# Neural-network predictions for real and hypothetical materials

Q: What does ML-DFT (r2SCAN) give for the point defect Vac(N)^{0} in monoclinic ErHf3InN3 (P2/m, #10) (nitrogen chemical potential at its upper limit)?
A: The formation enthalpy is 4.10 eV.

Task: estimate the ML-hybrid DFT (HSE06) result for the (11-1) facet of monoclinic O5SbV (C2/c, #15) (from the bulk band edges).
Answer: ionisation energy 9.47 eV

Q: What does ML-DFT (r2SCAN) give for tetragonal Ca4In3Sn (P4/mmm, #123)?
A: The ω_p is 5.71 eV.

Task: estimate the ML model of a dielectric-dependent hybrid+SOC result for KTa0.25Sb0.75O3/PbTiO3 on LaGaO3(001) (remark: this method failed a lab check).
Answer: conduction band offset ΔE_c (positive if lower in KTa0.25Sb0.75O3) 0.61 eV

Q: What does ML-r²SCAN+rVV10 give for a hexagonal NbN(10-10)/RuP2(101) junction (remark: this method failed a lab check)?
A: The ideal work of separation (W_sep) is 2.26 J/m^2.

Q: What does ML-DD-r²SCANH with spin-orbit coupling give for Fe2Ge4Sb9Au7Se4S (Cc)?
A: The estimated band gap is 0.45 eV.

Task: estimate the ML model of a dielectric-dependent hybrid+SOC result for NaSbO3/CaHfO3 on CaSnO3(001) (remark: this method failed a lab check).
Answer: valence band offset ΔE_v (positive if lower in CaHfO3) -0.45 eV

Task: estimate the ML-DFT (r2SCAN) result for the (010) facet of orthorhombic CaGa2O6Y (Pmn2_1, #31).
Answer: E_surf 1.07 J/m^2